Calculated results with some random noise added

Compound, Space group, System, Method, Remark, Result
Si, -, substitutional gold complexed with substitutional gallium, approximate HSE06, -, "binding energy Eb ((Au_{Si}–Ga_{Si})^+1 from Au_{Si}^+1 + Ga_{Si}^-1 + h⁺, energy cost of separating the pair) 0.85 eV"
rutile O2Ti, -, "diffusion of interstitial magnesium, 2+ charge state", approximate r2SCAN, -, [0 0 1] migration barrier 1.01 eV
α-quartz O2Si, P3_221, fluorine at the oxygen position complexed with fluorine at the oxygen position, approximate HSE06, -, "binding energy Eb (Fermi level in the middle of the gap, energy cost of separating the pair) 0.6 eV"
monoclinic HfO4Zr, Pc, "nitrogen at the oxygen position complexed with nitrogen at the oxygen position, ordered alloy", approximate HSE06, -, "binding energy Eb (Fermi level in the middle of the gap, energy cost of separating the pair) -0.29 eV"
monoclinic HfO2, P21/c, Sn on Hf's site next to Ta on Hf's site, approximate HSE06, some electrons of Sn_Hf–Ta_Hf(-3) may be the host's own, "binding energy Eb ((Sn_{Hf}–Ta_{Hf})^-3 from Sn_{Hf}^-2 + Ta_{Hf}^-1, energy cost of separating the pair) -0.1 eV"